Estimated by a model fitted to DFT

Formula	Theory	Remark	Result
YB2 (10−11) (aluminium diboride structure)/Mg (0001) interface	ML-estimated r²SCAN+rVV10	this method has passed no lab check, and failed one on pairs that react	separation work 1.64 J/m²
I41md NbAs(001) on R-3c Fe2O3(10-11)	ML-estimated r²SCAN+rVV10	this method failed a lab check: work of separation	ideal work of separation (W_sep) 3.57 J/m²
Fm-3m CdO(100) on Fm-3m KBr(100)	ML-estimated r²SCAN+rVV10	-	ideal work of separation (W_sep) 0.35 J/m²
I41/amd CaCrO4(100) on C2/m Y2Si2O7(110)	ML-estimated r²SCAN+rVV10	-	ideal work of separation (W_sep) 0.77 J/m²
Pm-3m CoGa(110) on Pa-3 PdAs2(111)	ML-estimated r²SCAN+rVV10	-	ideal work of separation (W_sep) 2.2 J/m²
Ag (100) [Fm-3m]/Sc2C (01-11) [P-3m1]	ML-estimated r²SCAN+rVV10	-	ideal work of separation (W_sep) 1.88 J/m²
YGe3 (010) [Cmcm]/CaI2 (0001) [P-3m1]	ML-estimated r²SCAN+rVV10	this method failed a lab check: work of separation	ideal work of separation (W_sep) 0.47 J/m²
NiSb (10-11) [P63/mmc]/YPt3 (110) [Pm-3m]	ML-estimated r²SCAN+rVV10	-	ideal work of separation (W_sep) 3.15 J/m²
Ni2B (112) (CuAl2 structure)/K (110) interface	ML-estimated r²SCAN+rVV10	this method has passed no lab check, and failed one on pairs that react	separation work 1.42 J/m²
LaGa2 (10-12) [P6/mmm]/TiRu (110) [Pm-3m]	ML-estimated r²SCAN+rVV10	-	ideal work of separation (W_sep) 2.95 J/m²
Pm-3m MgAu(110) on I4/mmm WSi2(110)	ML-estimated r²SCAN+rVV10	-	ideal work of separation (W_sep) 2.33 J/m²
Pbam Ru5Si3(010) on I4/mmm Rb2HgO2(101)	ML-estimated r²SCAN+rVV10	this method failed a lab check: work of separation	ideal work of separation (W_sep) 0.92 J/m²
Cmmm BiTi8O7(010) on I41/amd YSi2(101)	ML-estimated r²SCAN+rVV10	-	ideal work of separation (W_sep) 1.57 J/m²
Pt (110) [Fm-3m]/Fe3O4 (110) [Fd-3m]	ML-estimated r²SCAN+rVV10	-	ideal work of separation (W_sep) 3 J/m²
P63/mmc Ti2GaC(0001) on Pm-3m RuAl(111)	ML-estimated r²SCAN+rVV10	-	ideal work of separation (W_sep) 5.03 J/m²
NaCl (001) (rock salt structure)/K (110) interface	ML-estimated r²SCAN+rVV10	this method failed a lab check: a work of adhesion's change between two substrates	separation work 0.23 J/m²